Machine-learning estimates, not calculations

LaB6(111)/V3B4(001) junction | ML-predicted r2SCAN+rVV10 | work of separation 3.01 J/m²
Ag2GeS3(110)/LuVO4(100) junction | ML-predicted r2SCAN+rVV10 | work of separation 0.6 J/m²
Y2C(0001)/VB2(10-12) junction | ML-predicted r2SCAN+rVV10 | work of separation 3.39 J/m²
Ca-terminated CaZrO3(010)/Zr(0001) interface | ML-predicted r2SCAN+rVV10 (remark: this method failed a lab check: a work of adhesion's change between two substrates) | work of separation 1.68 J/m²